Approximate values: calculated results with some random noise added.

The approximate HSE06 metastable (3+/2+) thermodynamic transition level above the valence band edge for hafnium on the lanthanum site paired with silicon on the lanthanum site (Hf_La–Si_La) in hexagonal La2O3 is about 0.28 eV.
For boron on the magnesium site paired with scandium on the magnesium site (B_Mg–Sc_Mg) in MgO, we find the approximate PBE0 (0/−) thermodynamic transition level above the valence band edge to be 6.33 eV.
In the case of magnesium on the hafnium site paired with tungsten on the hafnium site (Mg_Hf–W_Hf) in ZrHfO4 (No. 7, ordered mixed crystal), the E_bind (positive means attraction) for Mg_Hf[2−] + W_Hf[0] → (Mg_Hf–W_Hf)[2−] from approximate HSE06 is 0.14 eV.
Turning to Cu migration by the interstitial mechanism in YF3 (Pnma, orthorhombic, charge +1), the approximate HSE06 migration barrier along [0 1 0] amounts to about 0.74 eV.
Result for Al substituting for Ga or In at the In0.5Ga0.5As/InP(001) interface (impurity sheet density 0.72×10¹⁴ cm⁻²), approximate r2SCAN level, segregation energy from bulk InP: about -0.01 eV.
For reference, the approximate r2SCAN E_rel of the interface interstitial vs. the main interface site for In0.25Ga0.75N on GaN(0001) with Cl incorporated interstitially at the interface (impurity sheet density 2.85×10¹⁴ cm⁻²) is -0.02 eV.
The predicted (0/−) thermodynamic transition level below the conduction band edge for sodium on the magnesium site paired with scandium on the magnesium site (Na_Mg–Sc_Mg) in MgO (remark: at or just beyond a band edge in HSE06), using approximate HSE06, is -0.4 eV.
